1. c-BN(001) with a Cr3B4 overlayer: ML-r2SCAN γ_int 4.6 J m-2
2. diamond(111) with a CoSi2 overlayer: ML-r2SCAN γ_int 3.3 J m-2
3. W2B on O-terminated diamond(111): ML-r2SCAN γ_int -3.1 J m-2
4. ZnSe(110) with a Ta2C overlayer: ML-r2SCAN γ_int 1.1 J m-2
5. Sc5Si3 on Si(001), with segregated Ti: ML-r2SCAN γ_int 0.6 J m-2
6. LaZn on α-Ga2O3(0001): ML-r2SCAN γ_int -4.5 J m-2
7. AlP(110) with a Ta2Se overlayer: ML-r2SCAN γ_int 0.6 J m-2
8. BeTe(110) with a LaS overlayer: ML-r2SCAN γ_int -0.1 J m-2
9. Si(100) with a RuB2 overlayer, with interfacial Zn: ML-r2SCAN γ_int 1.2 J m-2
10. V3Ge on InP(001): ML-r2SCAN γ_int 0.2 J m-2
11. InGaP2(110) with an InP3 overlayer: ML-r2SCAN γ_int 0.8 J m-2
12. BeTe(110) with a Sc2Sb overlayer: ML-r2SCAN γ_int -0.4 J m-2
13. GaN(0001) with a Zr3In overlayer: ML-r2SCAN γ_int -1.9 J m-2
14. Sc3CoC4 on ZnTe(110): ML-r2SCAN γ_int 0.0 J m-2
15. Ga2AsSb(001) with a TaPd3 overlayer: ML-r2SCAN γ_int 0.4 J m-2
16. Ge(100) with a VNi2 overlayer: ML-r2SCAN γ_int 0.7 J m-2
17. Ta3Au on ZnO(0001): ML-r2SCAN γ_int -1.7 J m-2
18. GaSb(100) with a Cr3Ga overlayer: ML-r2SCAN γ_int 1.6 J m-2
19. YC2 on AlN(000-1): ML-r2SCAN γ_int 1.6 J m-2
20. ZnTe(001) with a Lu5Si3 overlayer: ML-r2SCAN γ_int -0.1 J m-2
21. GaN(0001) with a Ti5Si3 overlayer: ML-r2SCAN γ_int 0.4 J m-2
22. V3B2 on β-Ga2O3(-201): ML-r2SCAN γ_int -0.3 J m-2
23. ZrNi2Si2 on AlSb(110): ML-r2SCAN γ_int 1.1 J m-2
24. GaN(000-1) with a NiSi overlayer: ML-r2SCAN γ_int 1.4 J m-2